Ti₂Co₂C₃ (311̄) surface [C2/m, monoclinic]
functional: ML-r2SCAN
E_ads(H) from r2SCAN: -0.73 eV

LaGd₃Mn₁₀Ge₂B₄ [I4̄m2, tetragonal]
functional: ML-r2SCAN
predicted band gap: 0.00 eV

bilayer CaSO3
functional: ML-r2SCAN+rVV10
remark: this method failed a lab check
reversible work of separation per unit interface area: 0.302 J/m2

Ba₆MgNi₂W₃O₁₈ [I4/mmm, tetragonal]
functional: ML-r2SCAN
predicted band gap: 2.54 eV

Ni₂BiO₄ (100) surface [Fd3̄m, cubic]
functional: ML-r2SCAN
E_vac − EF: 4.93 eV

amorphous Ga20S62In18
functional: ML-r2SCAN+rVV10
remark: a learned potential made the glass
elastic modulus: 38.7 GPa

GdB₂/ZnO(101̄0)
functional: ML-r2SCAN
interface energy per unit area: -2.84 J/m2

Y₂TiCr₂Ni₄ (011̄2) surface [R3̄m, rhombohedral]
functional: ML-PBEsol
γ_surf: 1.99 J/m2

SnNb2Te2 [P-3]
functional: ML-r2SCAN
bulk modulus B0: 78 GPa

TaCo₃/InGaAs₂(110)
functional: ML-r2SCAN
interface energy per unit area: 1.31 J/m2

Ta12Al2SiGe [Pm-3]
functional: ML-r2SCAN
E_form: -0.21 eV atom⁻¹

GaCr₃VSe₈ [R3m, rhombohedral]
functional: ML-r2SCAN+rVV10
predicted band gap: 0.04 eV

Fe(100) (Im3̄m)/GaSb(100) (F4̄3m) interface
functional: ML-r2SCAN+rVV10
remark: this method failed a lab check
work of separation (WoS): 2.34 J/m2

Sc₅Si₃/InGaP₂(110)
functional: ML-r2SCAN with HSE06 band edges
remark: this method failed a lab check
electron injection barrier: 0.70 eV

LiMoRuGa [F4̄3m, cubic]
functional: ML-r2SCAN
predicted band gap: 0.00 eV

amorphous In1O0.91N0.39 on monolayer WSe2
functional: ML-r2SCAN with hybrid band edges
remark: a learned potential made the glass; this method failed a lab check
electron tunneling barrier: -1.28 eV

AuBa on amorphous HfO2
functional: ML-r2SCAN
remark: a learned potential made the glass; this method failed a lab check
effective gate work function φm,eff: 3.30 eV

Ca4Te3S [R3m]
functional: ML-r2SCAN+rVV10
predicted band gap: 2.92 eV

ZnScGaO₄ [P4₃22, tetragonal]
functional: ML-r2SCAN
hole effective mass: 2.69 m_e

ZrGaCN [P3m1]
functional: ML-HSE06
predicted band gap: 1.71 eV

Zn0.4375Cd0.5625S0.5625Te0.4375/InAs0.375P0.625 on InP(001)
functional: ML-HSE06 with spin–orbit coupling
remark: this method failed a lab check
conduction-band edge of the second layer above that of the first layer: -0.36 eV

Li(110) on NbN(001) (rock salt structure)
functional: ML-r2SCAN+rVV10
remark: this method failed a lab check
interfacial cleavage energy: 1.66 J/m2

Zn₈Mo₁₆O₅₅Te [P1, triclinic]
functional: ML-HSE06
predicted band gap: 2.81 eV

amorphous Ta61Se19Nb20 oxide
functional: ML-r2SCAN+rVV10
remark: a learned potential made the glass
ΔEf: -2.69 eV atom⁻¹

amorphous Si–Hf–Na–O (17.17 at.% Si, 15.82 at.% Hf, 0.67 at.% Na and 66.33 at.% O)
functional: ML-r2SCAN
remark: a learned potential made the glass
static relative permittivity εr: 8.8

Ti₂Ni₂Pd [P4/mbm, tetragonal]
functional: ML-r2SCAN
predicted band gap: 0.00 eV

orthorhombic perovskite-structured LaScO₃(100)–Ca(001) interface
functional: ML-r2SCAN+rVV10 with HSE06 band edges
electron injection barrier: 1.22 eV

RbTl₂NpO₄ [I4̄m2, tetragonal]
functional: ML-r2SCAN
hole effective mass: 1.85 m_e

VNi₃/N-terminated diamond(111)
functional: ML-r2SCAN with HSE06 band edges
remark: this method failed a lab check
electron injection barrier: 1.46 eV

Bi(0001) (R3̄m)/Ag₂SO₄(001) (Fddd) interface
functional: ML-r2SCAN+rVV10 with HSE06 band edges
remark: this method failed a lab check
electron injection barrier: 1.24 eV

Sr2CdWO6 [C2/m], O vacancy
functional: ML-HSE06
remark: further charges may be stable
ε(+1/0) − Ev: 3.39 eV

AuGaSiF6 [P1]
functional: ML-r2SCAN
predicted band gap: 1.21 eV